A fitted model's guesses for real and hypothetical materials (not simulated directly)

K3SiHgP15N2 [P1] / ML-r2SCAN meta-GGA / elastic constant (C12) 12 GPa
Pu3TiO [Pm-3m] / ML-r²SCAN+rVV10 / largest atomic moment 5.2 μB
monoclinic Bi$_3$(BO$_3$)$_2$F$_3$ [#15] / ML-r2SCAN meta-GGA / hole mass (along c) 1.73 m_e
hexagonal Pd$_3$Si [#187] / ML-r2SCAN meta-GGA / volume 14.5 Å³ per atom